Machine-learning estimates, not calculations

When the Mn_Si-V_Si pair carrying total charge -1 in SiC (space group P63mc) (4H) is calculated with ML-r2SCAN, the kinetic barrier to long-range diffusion is 4.13 eV.